Values estimated by a neural network for possibly hypothetical materials.

* La$_{4}$RhSn$_{2}$ in P2$_{1}$/m: ML-r²SCAN bulk elastic modulus 46 GPa
* Ge/Si0.9375Sn0.0625 on GaAs(001): ML-HSE06 with spin–orbit coupling (remark: this method failed a lab check) CBO (Si$_{0.9375}$Sn$_{0.0625}$ relative to Ge) -0.6 eV